ML-r²SCAN+U predicts that MgNi3Mn2O8 (space group Imm2) has a predicted VBM–CBM gap of 1.10 eV.
ML-r²SCAN+rVV10 predicts that the (102) surface plane of GaAl2BN4 (space group Pm) has an ionization potential of 5.50 eV.
ML-DFT (r2SCAN) predicts that a neutral Ag vacancy in Ag3Ge (space group I4/mmm) (Ag-rich) has an E_f of 0.32 eV.
ML-r²SCAN+rVV10 predicts that C19H16ClNO (space group P-1) has a mh* of 9.9 m₀.